Surrogate-model predictions

wurtzite BeO, C(i) in the 0 charge state | estimated HSE06 | activation energy for migration 1.62 eV
GaAs, interstitial Hf atom in charge state +2, zinc-blende | estimated r2SCAN | migration barrier 1.59 eV